Surrogate-model predictions

Formula	Symmetry	Case	Theory	Migration barrier [eV]
SiC	F-43m	interstitially diffusing F in the +1 charge state, 3C	ML-estimated r2SCAN	2.37